Machine-learning estimates, not calculations

Compound  Functional  Remark  Result
tetragonal yttrium disilicide (001)/rhombohedral LaCuO2(01-12) stack  ML-predicted r²SCAN+rVV10  this method failed a lab check: work of separation  work of interfacial separation 1.2 J/m2
hexagonal niobium diboride (10-11)/monoclinic molybdenum ditelluride (001) stack  ML-predicted r²SCAN+rVV10  -  work of interfacial separation 0.6 J/m2
anti-CdI2-type diniobium carbide (0001) with a titanium aluminide (101) overlayer  ML-predicted r²SCAN+rVV10  this method has passed no lab check, and failed one on pairs that react  work of separation (WoS) 4.3 J/m2
monoclinic zirconium tritelluride (10-1)/tetragonal CaGeN2(110) stack  ML-predicted r²SCAN+rVV10  this method failed a lab check: work of separation  work of interfacial separation 0.9 J/m2
I4/mmm SnF4(001) on R3m MoS2(0001)  ML-predicted r²SCAN+rVV10  -  work of interfacial separation 0.2 J/m2
cubic gold(100)/cubic SrTl(110) stack  ML-predicted r²SCAN+rVV10  -  work of interfacial separation 2.3 J/m2
hexagonal hafnium(0001)/orthorhombic scandium monogermanide (001) stack  ML-predicted r²SCAN+rVV10  -  work of interfacial separation 2.8 J/m2
hexagonal beryllium oxide (11-20)/silica(101) (I-42d) stack  ML-predicted r²SCAN+rVV10  -  work of interfacial separation 1.6 J/m2